Estimated by a model fitted to DFT

ML-HSE06 run on HfO2 (Pca21), complex of a B_Hf substitution and a Ni interstitial (remark: shallow levels aren't counted) finished: distance of the +4/+3 level below the conduction band = 5.48 eV
ML-HSE06 run on α-Al2O3, nearest-neighbour configuration of a single Sn atom replacing Al and one Mg atom in place of a host Al atom (remark: shallow levels aren't counted) finished: charge transition level (+1/0) below the conduction band minimum = 7.84 eV